Machine-learning estimates (not calculations)

ML-r2SCAN run on CoMn6Pt4 (space group P-42m) finished: ωp = 2.87 eV
ML-r2SCAN run on B4Dy7Rh2Sm (space group Pmm2) finished: ωp = 2.07 eV